cubic Mg$_{2}$Ge(110)/cubic BaF$_{2}$(111) / ML-r2SCAN+rVV10 (remark: this method failed a lab check) / interface separation energy 0.79 J m-2